Every entry in this file is a machine-learned estimate of what the listed functional would return, not a calculated or measured result. Some random noise has been added.

The value we adopt for the ML-predicted HSE interstitial trapping energy of the Al2V cluster in diamond cubic silicon (Fd-3m) with an extra Ru atom between lattice sites attached (remark: all defects neutral) is 2.85 eV.
In ML-predicted HSE, the pair binding energy (neutral defects, positive = bound) associated with a P substitutional on N adjacent to a H substitutional on N in beta-silicon nitride is 0.8 eV.
This section concerns the Zn(Si)-Sc(Si) associate in Si, whose binding energy (positive if they attract) (between neutral defects) in ML-predicted HSE is about 1.35 eV.
Checked the ML-predicted HSE E$_{bind}$ for neutral defects (energy cost of separating the pair) for substitutional scandium on the tungsten site complexed with substitutional arsenic on the selenium site in 2H-tungsten diselenide (P6$_3$/mmc) and got 0.4 eV.
According to ML-predicted HSE, the binding energy (positive if they attract) (between neutral defects) for Bi on Ti's site next to interstitial vanadium in tetragonal SrTiO3 (I4/mcm) equals about 1.4 eV.
The ML-predicted HSE data give the neutral-interstitial binding energy for one Zn atom in an interstitial position trapped by the S4V complex in diamond cubic Si as 0.8 eV.
For a film of In(101) on Al-terminated Ti2AlN(0001) with 8.7e14 atoms/cm² of Mg at the interface (remark: not checked against measurements), ML-predicted r²SCAN gives the relaxed adhesion energy (work per area to split the interface, minimized over which surface keeps the impurity) as 1.2 J/m².
We consider S on a host lattice site at the plane of contact between ErSb and Si(110) (remark: an idealized interface), for which the ML-predicted r²SCAN segregation energy per atom (most stable interface position minus a position inside the semiconductor) is about -3.2 eV.
Using ML-predicted HSE, we find that the total vacancy-dopant binding energy for the vacancy-centred Al2V cluster in diamond-cubic Ge (#227) (remark: all defects neutral) is 1.2 eV.
We consider one Li atom in an interstitial position located at the Si(110)/ErSi boundary (remark: an idealized interface), for which the ML-predicted r²SCAN interface segregation energy is -0.27 eV.
The value we adopt for the ML-predicted r²SCAN energy of segregation (dopant at the optimal interface site minus dopant in the semiconductor) of one S atom in an interstitial position located at the SiGe(100)/Sr5Si3 boundary (remark: an idealized interface) is -6.2 eV.
Within ML-predicted HSE, the pair binding energy (neutral pair from neutral constituents, positive if bound) for a complex of a Be-on-Hf substitution and a Co-on-Hf substitution in hafnon (HfSiO₄) comes to 0.78 eV.
ML-predicted HSE predicts the E_bind (neutral defects, energy released on pairing) for the Cl_{Ge}-Pt_{Ge} complex in diamond-cubic Ge (Fd-3m) to be 1.7 eV.
The predicted defect-pair binding energy for the 1NN complex of the In-on-W substitution with one Cu atom adsorbed on the sheet in 1L-WS2 (remark: all defects neutral), using ML-predicted HSE, is about 2.1 eV.
[ML-predicted r²SCAN] The dopant segregation energy (best interface site relative to the semiconductor interior, negative if the interface is preferred) for a single Cu interstitial at an interface site in the Re/SiGe(100) stack (remark: an idealized interface) is -1.6 eV.
Method: ML-predicted HSE; property: total cluster binding energy; structure: a vacant site bordered by two Al and one Mg in substitutional positions in diamond cubic Si (Fd-3m) (remark: all defects neutral); value: 4.18 eV.
Here the relaxed separation work for Ti(0001) on TiB(210) with 1.3e15 N atoms per square centimetre where the two meet (remark: this method has passed no lab check, and failed one on pairs that react) is given by ML-predicted r2SCAN+rVV10 as 3.25 J/m².
